At the ML-r2SCAN level, K2HfH6 (P-62m) shows a hole mass of 2.6 m_e.
At the ML-r2SCAN+rVV10 level, NaNi2Se3 (P-3m1) shows a hole mass of 1.6 m_e.
At the ML-r2SCAN+rVV10 level, Rb2NpScSe4 (P2/m) shows a hole mass of 0.9 m_e.
At the ML-r2SCAN+rVV10 level, rhombohedral Cd1 K2 Rb2 Sb2 (R-3m) shows a hole mass of 2.4 m_e.
At the ML-r2SCAN+rVV10 level, monoclinic Cl6 Re1 Sn1 (C2/m) shows a hole mass of 2.1 m_e.
At the ML-r2SCAN+rVV10 level, Cs2LiCeAg2AsS7 (I-42m) shows a hole mass of 1.4 m_e.
According to ML-r2SCAN, triclinic Ba1 O6 Pb2 Ra1 (P-1) has a hole mass of 1.8 m_e.
According to ML-r2SCAN, orthorhombic Ba2 Hf1 O1 S3 (Pnnm) has a hole mass of 1.1 m_e.
At the ML-r2SCAN+rVV10 level, Sr5CaBr12 (C2/m) shows a hole mass of 2.3 m_e.
According to ML-r2SCAN+U, monoclinic Ga1 Mn1 O5 Sr1 Ta1 (C2) has a hole mass of 2.4 m_e.
According to ML-r2SCAN+rVV10, triclinic Rb2 S1 Se2 Sn1 (P-1) has a hole mass of 3.2 m_e.
At the ML-r2SCAN+rVV10 level, monoclinic Ca1 Cd1 S3 Te2 Zn3 (P2/c) shows a hole mass of 0.6 m_e.
At the ML-r2SCAN level, orthorhombic Ac2 C1 F1 N3 (Cmmm) shows a hole mass of 1.1 m_e.
At the ML-r2SCAN level, Cs3EuSb2O6 (P-3m1) shows a hole mass of 2.9 m_e.
According to ML-r2SCAN, triclinic As6 Ir1 N24 Sb3 (P-1) has a hole mass of 4 m_e.
According to ML-r2SCAN+rVV10, triclinic H14 O6 P8 S2 (P-1) has a hole mass of 3.1 m_e.
According to ML-r2SCAN+rVV10, orthorhombic Ga2 K3 Rb3 S6 (P222_1) has a hole mass of 7 m_e.
According to ML-r2SCAN+rVV10, orthorhombic Ba1 Ge1 Mn1 S4 (Fdd2) has a hole mass of 9 m_e.
At the ML-r2SCAN+rVV10 level, monoclinic C12H8Br2Se (Pc) shows a hole mass of 5 m_e.
At the ML-r2SCAN level, triclinic Al2 S6 Zn3 (P1) shows a hole mass of 1.4 m_e.
At the ML-r2SCAN+rVV10 level, monoclinic In1 S4 Tl5 (C2/m) shows a hole mass of 0.5 m_e.
At the ML-r2SCAN+rVV10 level, K2ThCl6 (P21/c) shows a hole mass of 9 m_e.
At the ML-r2SCAN+U level, monoclinic F10 Fe1 Ge1 Mn1 (Cm) shows a hole mass of 6 m_e.
At the ML-r2SCAN+rVV10 level, BaSrH4Cl8 (P1) shows a hole mass of 5 m_e.